Learned estimates of DFT results for materials that may not exist (not first-principles results).

[ML-r2SCAN+rVV10] Rb₂HgSiTe₄ (space group C2): hole mass = 0.92 m_e
[ML-r2SCAN+rVV10] K₂GaAg₂BiCl₈ (space group Cmcm): hole mass = 1.31 m_e
[ML-r2SCAN meta-GGA] Cs₂NaOsO₆ (space group Fmm2): hole mass = 23.6 m_e
[ML-r2SCAN meta-GGA] K9Li3MgZn2Te3O18 (space group Pmn21): hole mass = 9.5 m_e
[ML-r2SCAN+U] LiCr₅Si₈O₂₄ (space group C2): hole mass = 14.6 m_e
[ML-r2SCAN meta-GGA] Rb₃(SeO₄)F (space group I4/mcm): hole mass = 7.6 m_e
[ML-r2SCAN+U+rVV10] KAgBCl₅ (space group C2/c): hole mass = 3.5 m_e
[ML-r2SCAN+rVV10] nickelous nitrate (space group C2/c): hole mass = 5.2 m_e
[ML-r2SCAN meta-GGA] La₄N₂S₃ (space group Pnnm): hole mass = 1.69 m_e
[ML-r2SCAN meta-GGA] Cu₂InVSe₄ (space group Ama2): hole mass = 1.48 m_e
[ML-r2SCAN+rVV10] Cs₂BeGeTe₄ (space group I23): hole mass = 0.90 m_e
[ML-r2SCAN meta-GGA] K₂Pd(CN)₄Cl₂ (space group P2₁/c): hole mass = 6.9 m_e
[ML-r2SCAN meta-GGA] Ca₂HfZrO₆ (space group P2₁/c): hole mass = 3.4 m_e
[ML-r2SCAN+rVV10] MgZrSe3 (space group I41/amd): hole mass = 0.66 m_e
[ML-r2SCAN meta-GGA] ScIn₂Ag₃Se₆ (space group P2₁/m): hole mass = 0.55 m_e
[ML-r2SCAN+rVV10] CdInGaTeS₃ (space group P1): hole mass = 0.88 m_e